Machine-learning estimates, not calculations

Within ML-predicted HSE06, P hopping via vacancies in HfO2 in Pca21 (polar orthorhombic, on O's site, paired with a vacancy of O, charge +3) is found to have an activation energy for migration of 1.73 eV.

Within ML-predicted HSE06, H at an interstitial site and Ti substituting for Y on neighbouring sites in bixbyite Y2O3 is found to have a complex binding energy with E_F at mid-gap of 0.2 eV.

Fe on Zn's site next to Mg on Zn's site in wurtzite ZnO was studied in ML-HSE06, where its binding energy (Fermi level at the conduction band's bottom) equals 0.02 eV.

Within ML-predicted HSE06, interstitial Li next to interstitial Li in α-quartz SiO2 (remark: shallow levels aren't counted) is found to have a +2/0 level, VBM-referenced of 4.97 eV.

Within estimated HSE06, Na on In's site next to Sn on In's site in zinc-blende InP in F-43m is found to have a binding energy with the Fermi level at the valence band's top of 0.25 eV.

Interstitial Fe beside the O vacancy in α-quartz GeO2 in P3121 was studied in surrogate HSE06, where its binding energy of the complex formed via v_O(0) + Fe_i(0) → v_O–Fe_i(0) equals 0.5 eV.

A nearest-neighbor pair of a Ta_Ga substitution and a N_O substitution in β-Ga2O3 was studied in ML-predicted HSE06, where its pair binding energy (N_O(0) + Ta_Ga(+2) → N_O–Ta_Ga(+2)) equals -0.18 eV.

Within ML-HSE06, the F_O-Ta_Al pair in θ-Al2O3 (remark: shallow levels aren't counted) is found to have a +1/0 thermodynamic level (from VBM) of 5.39 eV.